Neural-network predictions for real and hypothetical materials:

We ran ML-r2SCAN on Ag40 O32 Si7 Zr1 (Cm) and found that its E_f is -1.00 eV per atom.
When Ba2UTiO6 (I4/mmm) is calculated with ML-r2SCAN+U, the electron effective mass m* is 2.21 m_0.